Estimates for ideal, clean interfaces

Task: estimate the ML-r2SCAN+rVV10 result for an YB4 (100)/YVO4 (100) stack (remark: this method failed a lab check: work of separation).
Answer: W_sep 1.59 J m⁻²

Q: What does ML-r2SCAN+rVV10 give for a Mg (0001)/DyCl3 (010) stack (remark: this method failed a lab check: work of separation)?
A: The W_sep is 0.5 J m⁻².

Task: estimate the ML-r2SCAN+rVV10 result for an Ir4Si5 (001)/Au (100) stack.
Answer: W_sep 2.76 J m⁻²

Task: estimate the ML-r2SCAN+rVV10 result for a Fe3O4 (110)/Zr3Al3C5 (0001) stack.
Answer: W_sep 2.72 J m⁻²

Q: What does ML-r2SCAN+rVV10 give for a Na (100)/Ba3MgNb2O9 (10-12) stack (remark: this method failed a lab check: work of separation)?
A: The W_sep is 0.66 J m⁻².

Task: estimate the ML-r2SCAN+rVV10 result for a PtCoO2 (01-12)/AgAuF4 (101) stack (remark: this method failed a lab check: work of separation).
Answer: W_sep 1.38 J m⁻²

Task: estimate the ML-r2SCAN+rVV10 result for a ThRh3 (100)/Hf2S (0001) stack.
Answer: W_sep 6.28 J m⁻²

Task: estimate the ML-r2SCAN+rVV10 result for an YGe3 (010)/Hf5Ge3 (10-10) stack.
Answer: W_sep 3.46 J m⁻²

Q: What does ML-r2SCAN+rVV10 give for P63/mmc Co(10-10) on P-3m1 Zr5Te6(10-10)?
A: The W_sep is 2.71 J m⁻².

Task: estimate the ML-r2SCAN+rVV10 result for R-3m NaYS2(0001) on Pmmm KAuO2(001).
Answer: W_sep 0.89 J m⁻²

Q: What does ML-r2SCAN+rVV10 give for a CsBr (110)/Rh2O3 (001) stack?
A: The W_sep is 0.86 J m⁻².

Task: estimate the ML-r2SCAN+rVV10 result for a MgB2 (10-10)/LaPd3 (111) stack.
Answer: W_sep 3.25 J m⁻²

Q: What does ML-r2SCAN+rVV10 give for a Sc3InN (100)/Nb3Si (100) stack?
A: The W_sep is 2.94 J m⁻².

Task: estimate the ML-r2SCAN+rVV10 result for a NiGe (001)/BaZnF4 (010) stack (remark: this method failed a lab check: work of separation).
Answer: W_sep 0.38 J m⁻²

Task: estimate the ML-r2SCAN+rVV10 result for R-3c Ni3C(11-23) on P4/mmm FeNi(101).
Answer: W_sep 4.27 J m⁻²

Q: What does ML-r2SCAN+rVV10 give for Fm-3m RbF(100) on P4/nmm CaHCl(001)?
A: The W_sep is 0.19 J m⁻².

Task: estimate the ML-r2SCAN+rVV10 result for Ni (111) on a B-ended VB2 (0001) substrate (remark: this method has passed no lab check, and failed one on pairs that react).
Answer: W_sep 4.89 J m⁻²

Task: estimate the ML-r2SCAN+rVV10 result for a NdSe (100)/CsCl (100) stack (remark: this method failed a lab check: work of separation).
Answer: W_sep 0.51 J m⁻²

Q: What does ML-r2SCAN+rVV10 give for an AuZn (110)/Ag2O (100) stack (remark: this method failed a lab check: work of separation)?
A: The W_sep is 2.09 J m⁻².

Q: What does ML-r2SCAN+rVV10 give for a HfIr3 (110)/Bi2In4S9 (100) stack (remark: this method failed a lab check: work of separation)?
A: The W_sep is 1.88 J m⁻².

Task: estimate the ML-r2SCAN+rVV10 result for Sr (111) on a La2SiO5 (100) substrate (remark: this method failed a lab check: a work of adhesion's change between two substrates).
Answer: W_sep 0.76 J m⁻²

Task: estimate the ML-r2SCAN+rVV10 result for Pm-3m HoHg(110) on P42/nmc ZrO2(100) (remark: this method failed a lab check: work of separation).
Answer: W_sep 2.34 J m⁻²

Task: estimate the ML-r2SCAN+rVV10 result for Cd (0001) on a MoO2 (010) substrate (remark: this method has passed no lab check, and failed one on pairs that react).
Answer: W_sep 0.65 J m⁻²

Task: estimate the ML-r2SCAN+rVV10 result for a bcc W (100)/ScAlCO (01-12) stack (remark: this method failed a lab check: work of separation).
Answer: W_sep 2.62 J m⁻²

Task: estimate the ML-r2SCAN+rVV10 result for a LaB6 (111)/YAg (111) stack.
Answer: W_sep 1.59 J m⁻²

Q: What does ML-r2SCAN+rVV10 give for Fm-3m SrSe(100) on P4/nmm CaHI(001)?
A: The W_sep is 0.22 J m⁻².

Task: estimate the ML-r2SCAN+rVV10 result for Co (0001) on a NiSi (210) substrate (remark: this method has passed no lab check, and failed one on pairs that react).
Answer: W_sep 3.54 J m⁻²

Q: What does ML-r2SCAN+rVV10 give for I4/mmm KrF2(101) on C2221 BaNb2O6(001)?
A: The W_sep is 0.76 J m⁻².

Q: What does ML-r2SCAN+rVV10 give for a BiTi8O7 (010)/Ti3AlC (111) stack?
A: The W_sep is 2.7 J m⁻².

Q: What does ML-r2SCAN+rVV10 give for P-3m1 La2O2S(0001) on P4/nmm LaOF(101)?
A: The W_sep is 1.77 J m⁻².

Task: estimate the ML-r2SCAN+rVV10 result for an YNi2 (111)/Ni3P (110) stack.
Answer: W_sep 3.15 J m⁻²

Task: estimate the ML-r2SCAN+rVV10 result for a BaPbO3 (110)/CsICl2 (01-12) stack.
Answer: W_sep 0.27 J m⁻²